Q: What does ML-r2SCAN give for tetragonal Ag2GaScS4 [I-4, No. 82]?
A: The second-order elastic constant C44 is 14.0 GPa.

Task: estimate the ML-r2SCAN result for monoclinic Ti15ReSi16 [Cm, No. 8].
Answer: net spin moment 0.001 μB per atom

Q: What does ML-r2SCAN shifted to the HSE06 gap give for orthorhombic SnCr2S4 [Pmmn, No. 59]?
A: The α_direct at λ = 589 nm is 16.1 per μm.

Q: What does ML-r2SCAN+U+rVV10 shifted to the HSE06 gap give for monoclinic TlRuHBr6 [C2, No. 5]?
A: The α_direct at λ = 589 nm is 15.2 per μm.

Q: What does ML-r2SCAN+rVV10 give for antifluorite-structured Li2O (111) covered by Ir (111) (remark: this method failed a lab check)?
A: The wetting angle θ is 138 deg.

Task: estimate the ML-r2SCAN result for tetragonal Ce2Rh4AuSb3 [P-4m2, No. 115].
Answer: lowest plasmon energy 14.0 eV

Q: What does ML-r2SCAN+U shifted to the HSE06 gap give for monoclinic Ba2Bi2O5 [P2_1/m, No. 11]?
A: The long-wavelength refractive index is 2.08.

Task: estimate the ML-r2SCAN+rVV10 result for Fm-3m GeTe(100) on P42/mnm SnO2(101).
Answer: d_min (film–substrate) 1.88 Å

Task: estimate the ML-r2SCAN+rVV10 result for the YAg (111)/Ru (10-10) interface.
Answer: contact potential difference Φ(YAg) − Φ(Ru) -1.86 eV

Task: estimate the ML-r2SCAN+rVV10 result for rhombohedral V4WSe10 [R3m, No. 160].
Answer: second-order elastic constant C12 40 GPa

Q: What does ML-r2SCAN give for tetragonal CaPd6Bi [P4/mmm, No. 123]?
A: The electrical resistivity times electron mean free path (ρ·λ) for transport along the best axis is 20.0 ×10⁻¹⁶ Ω m².

Q: What does ML-HSE06 give for orthorhombic TlAu2InTe4 [I222, No. 23]?
A: The estimated band gap with SOC is 0.55 eV.

Task: estimate the ML-r2SCAN result for trigonal RuPt6W2Au3 [P-3m1, No. 164].
Answer: largest on-site spin moment (sphere-integrated) 0.56 μB

Task: estimate the ML-r2SCAN+rVV10 result for Cd(0001) on Al-ended Ti3AlC2(0001) (312 MAX structure) (remark: this method failed a lab check).
Answer: wetting angle θ 0 deg

Q: What does ML-r2SCAN give for cubic TiPdAuIn [F-43m, No. 216]?
A: The second-order elastic constant C11 is 150 GPa.

Q: What does ML-r2SCAN give for SnCrFeS2 [I-4m2]?
A: The intensity reflection coefficient at 650 nm is 46.4 %.